Machine-learning estimates, not calculations

compound; symmetry; case; functional; remark; result
α-Al2O3; -; Li replacing Al paired with vanadium in an interstitial position; ML-estimated DFT-HSE06; shallow levels aren't counted; (-/2-) thermodynamic transition level above the valence band edge 7.32 eV
monoclinic ZrO2; P21/c; P on Zr's site next to Zr on O's site; surrogate DFT-HSE06; shallow levels aren't counted; (2-/3-) thermodynamic transition level above the valence band edge 4.75 eV